Rough figures, taken from calculations and perturbed at random.

[approximate r2SCAN with HSE06 band edges] The Schottky barrier Φ<sub>p</sub> for Pd3P on InGaP2(001) (remark: this method failed its lab check) is 1.1 eV.
Next is P substituting for As at the Al<sub>0.5</sub>Ga<sub>0.5</sub>As/GaAs(001) heterointerface (1.56×10¹⁴ per cm²), where approximate DFT-r2SCAN puts the change in the band offsets of Al<sub>0.5</sub>Ga<sub>0.5</sub>As relative to GaAs at 0.0 eV.
The entry for a Si-for-In substitution complexed with a Zn-for-In substitution in c-In<sub>2</sub>O<sub>3</sub> records the approximate DFT-r2SCAN E(0/+1) - E<sub>VBM</sub> as about 0.00 eV.
With the approximate DFT-r2SCAN functional, the partitioning energy (bulk In<sub>0.5</sub>Al<sub>0.5</sub>P minus bulk In<sub>0.5</sub>Ga<sub>0.5</sub>P) for an interfacial Sc impurity occupying the Al, Ga or In site in the In<sub>0.5</sub>Al<sub>0.5</sub>P-on-In<sub>0.5</sub>Ga<sub>0.5</sub>P(001) heterostructure (1.55×10¹⁴ per cm²) works out to 0.00 eV.
Density functional theory with approximate r2SCAN+rVV10 with HSE06 band edges puts the VBO (bottom layer relative to the top layer) for a bilayer with PbO on top of PtSe<sub>2</sub> (remark: this method failed a lab check: barrier for holes) at about -0.42 eV.
Approximate r2SCAN (Ansatz, on VASP's structure) ΔΦ<sub>Bn</sub> for Si<sub>0.5</sub>Ge<sub>0.5</sub> contacted by amorphous Ti<sub>0.50</sub>(Si,Ge)0.50 (wide sample 6) with B in place of Ge at site 6 of plane 2 (neighboring atoms: 3 Ge, 1 Si): about 0.20 eV.
For a system consisting of a Cd-for-Ga substitution complexed with a P-for-N substitution in GaN (remark: Cd_Ga–P_N can rearrange into a lower defect), the approximate DFT-HSE06 association energy for neutral defects (positive means attraction) is about 0.5 eV.
